Approximate values: calculated results with some random noise added.

If you need the top of the highest hop in which the guest moves for migration of the O$_\text{C}$–V$_\text{C}$ pair in tantalum carbide TaC (Fm$\bar{3}$m, #225, rock-salt), approximate r2SCAN gives about 1.30 eV.
Within the approximate r2SCAN approximation, the top of the highest hop in which the guest moves for migration of the Cr$_\text{Ru}$–V$_\text{Ru}$ pair in Ru takes the value about 1.28 eV.
Going by approximate HSE06, the top of the highest hop in which the guest moves for F migration by the vacancy mechanism in BeO (P63mc, wurtzite, on O's site, paired with a vacancy of O, charge +3) (remark: The guest and the vacancy have formal charges of one sign, so they may repel, and be kept together only by the definition) should be 1.47 eV.
Property: top of the highest hop in which the guest moves; system: As migration by the vacancy mechanism in Ge (Fd-3m, diamond-cubic, on Ge's site, paired with a vacancy of Ge, charge -2, unpaired electrons: 1) (remark: At the lowest form or the saddle a carrier is only weakly bound, and spreads over much of the supercell; The program warned of excitonic_instability at the lowest form or on the highest hop, so an electronic state may not be the lowest); approximate HSE06 value: 0.6 eV.
Property: top of the highest hop in which the guest moves; system: migration of the Y$_\text{Ge}$–V$_\text{Ge}$ pair in GeO$_2$ (P4$_2$/mnm, #136, rutile, q=-5) (remark: The guest and the vacancy have formal charges of one sign, so they may repel, and be kept together only by the definition); approximate r2SCAN value: 2.7 eV.
Approximate r2SCAN | migration of the Nb$_\text{Ta}$–V$_\text{Ta}$ pair in tantalum carbide TaC (Fm$\bar{3}$m, #225, rock-salt) | top of the highest hop in which the guest moves | about 5.05 eV
The approximate HSE06 value of the top of the highest hop in which the guest moves for migration of the Zn$_\text{Al}$–V$_\text{Al}$ pair in aluminum oxide Al$_2$O$_3$ (C2/m, #12, θ-phase, q=-4) (remark: The guest and the vacancy have formal charges of one sign, so they may repel, and be kept together only by the definition) is about 1.35 eV.
Approximate r2SCAN puts the top of the highest hop in which the guest moves for Mg migration by the vacancy mechanism in Sc2O3 (Ia-3, bixbyite, on Sc's site, paired with a vacancy of Sc, charge -4) (remark: The guest and the vacancy have formal charges of one sign, so they may repel, and be kept together only by the definition) at about 1.51 eV.
